Estimates for ideal, clean interfaces

| compound | functional | remark | work of separation [J/m²] |
|---|---|---|---|
| cadmium tin arsenide (100)/ruthenium diselenide (100) stack | ML-r2SCAN+rVV10 | - | 1.14 |
| silver subfluoride (101̄0)/body-centered cubic tungsten(111) stack | ML-r2SCAN+rVV10 | - | 2.96 |
| Fm-3m NaCl(100) on P63/mmc BaAgSb(11-20) | ML-r2SCAN+rVV10 | - | 0.36 |
| Fm-3m Ag(111) on I-42m NiSi3P4(102) | ML-r2SCAN+rVV10 | this method failed a lab check: work of separation | 1.46 |
| trititanium aluminide (0001)/gallium selenide (0001) (P6₃/mmc) stack | ML-r2SCAN+rVV10 | this method failed a lab check: work of separation | 1.22 |
| tungsten carbide (101̄0)/holmium monotelluride (100) stack | ML-r2SCAN+rVV10 | - | 2.08 |
| ruthenium aluminide (110)/nickel disilicide (110) stack | ML-r2SCAN+rVV10 | - | 4.09 |
| Pm-3m ThRh3(100) on R-3m SrUO4(01-12) | ML-r2SCAN+rVV10 | this method failed a lab check: work of separation | 1.64 |
| P63/mmc Dy(0001) on Imm2 Cu2SnTe3(101) | ML-r2SCAN+rVV10 | - | 2.06 |
| aluminum niobate (001)/zirconium disulfide (0001) stack | ML-r2SCAN+rVV10 | - | 0.26 |
| Ta₄N₅(100)/Ta₂AlC(0001) stack | ML-r2SCAN+rVV10 | - | 3.88 |
| niobium disilicide (101̄1)/NdHg(100) stack | ML-r2SCAN+rVV10 | - | 3.13 |
| Ir(001) on Mo2C(101) (ζ-Fe2N structure) | ML-r2SCAN+rVV10 | this method has passed no lab check, and failed one on pairs that react | 5.05 |
| iron platinum (101)/Pt₃Ge(101) stack | ML-r2SCAN+rVV10 | - | 3.54 |
| Mg₂NF(001)/barium peroxide (001) stack | ML-r2SCAN+rVV10 | - | 0.64 |
| RbDyO₂(0001)/Gd₃BiO₃(201̄) stack | ML-r2SCAN+rVV10 | - | 0.66 |